crystal & space group & case & theory & remark & result \\
\hline
SrV2O4 & P21/c & - & ML-DFT-HSE06 & - & energy of formation -2.78 eV per atom \\
Sn3La2HfAs6 & C2/m & - & ML-r2SCAN+rVV10 & - & estimated band gap 0.00 eV \\
Sc2Sn2O7 & Fd-3m & - & ML-DD-r2SCANH with spin-orbit coupling & - & estimated band gap 5.58 eV \\
SrSbO2Cl & Cmcm & - & ML-DFT-r2SCAN & - & hole mass 2.66 m_e \\
a-Sm0.9Zr0.1O1.55/ML WS2 insulator-semiconductor interface & - & - & ML-r2SCAN with hybrid band edges & a learned potential made the glass; this method failed a lab check; 4f levels left out & electron barrier 2.94 eV \\
Nb2CS2/ML phosphorene contact & - & - & ML-r2SCAN+rVV10 & - & unrelaxed work of separation 0.33 J/m² \\
TlAgMgHgSe4 & I-4 & Mg vacancy migration, ion charge: 1, path: the easiest & ML-HSE06 on a learned potential's paths & - & migration barrier 1.02 eV \\
(100)-oriented In5AsP4 surface & Cmc21 & - & ML-DFT-r2SCAN & - & ionization potential 5.38 eV \\
TiNi2Ga/InGaP2(001) interface & - & - & ML-r2SCAN with HSE06 band edges & this method failed a lab check & electron barrier 0.66 eV \\
non-crystalline GaAlAsS (atomic ratio Ga:Al:As:S = 25:5:34:36) & - & - & ML-r2SCAN+D3 & a learned potential made the glass & formation energy -0.44 eV/atom \\
(101)-oriented CaPd4Ir surface & Pmma & - & ML-DFT-PBEsol & - & work function 4.02 eV \\
barium titanium sulfide (BaTiS3) & Pnma & - & ML-DFT-r2SCAN & - & mean electron mass 0.62 electron masses \\
Mo(110) on LaInO3(010) (orthorhombic perovskite structure) & - & - & ML-r2SCAN+rVV10 & this method failed a lab check & work of separation 3.09 J/m² \\
(103)-oriented GaP3N6 surface & I-42d & - & ML-DFT-r2SCAN & - & surface energy 2.17 J/m² \\
(001)-oriented Fr3KPt2BiSb3 surface & P21/m & - & ML-r2SCAN+rVV10 & - & surface energy 0.23 J/m² \\
non-crystalline B–Ti–O (34.4 at.% B, 4.7 at.% Ti and 60.9 at.% O) & - & - & ML-r2SCAN+rVV10 & a learned potential made the glass & formation energy -2.65 eV/atom \\
Pnna BiTaO4(010) on P6322 CaTa4O11(10-12) & - & - & ML-r2SCAN+rVV10 with HSE06 band edges & - & valence offset (film less substrate) 0.41 eV \\
molybdite-structured MoO3(100) covered by Pt(111) & - & - & ML-r2SCAN+rVV10 & this method failed a lab check & work of separation 0.56 J/m² \\
Ca3OsN3 & Cmcm & - & ML-DFT-HSE06 & - & estimated band gap 0.64 eV \\
Mg8C & P-3m1 & - & ML-DFT-r2SCAN & - & energy of formation 0.03 eV per atom \\
K8CdO5(N3)3F & P1 & - & ML-QSGW & - & estimated band gap 5.60 eV \\
2L-Zr3TeCl7 & - & - & ML-r2SCAN+rVV10 & this method failed a lab check & work of separation 0.211 J/m² \\
Cu2B2SeS3 & C2 & B-site Li (Li_B) & ML-r2SCAN with HSE06 band edges & further charges may be stable & transition level above valence band (0/-1) 0.21 eV \\
LiSr4CeCd4As7 & R3m & Ce-site Y (Y_Ce) & ML-r2SCAN+rVV10 with HSE06 band edges & further charges may be stable & transition level above valence band (0/-1) 0.06 eV \\